Surrogate-model predictions

Compound, Theory, Remark, Work of separation [J/m²]
NbP(001) (I4_1md)/BaZnF4(010) (Cmc2_1) stack, ML-predicted r²SCAN+rVV10, this method failed a lab check: work of separation, 0.87
RbLaO2(0001) (R-3m)/Sr3GaN3(0001) (P6_3/m) stack, ML-predicted r²SCAN+rVV10, -, 0.26
AlF3(01−12)/Ba(110) interface, ML-predicted r²SCAN+rVV10, this method failed a lab check: a work of adhesion's change between two substrates, 0.92
Co2FeAl(100) (Fm-3m)/Ba2OTe(001) (P4/nmm) stack, ML-predicted r²SCAN+rVV10, this method failed a lab check: work of separation, 0.98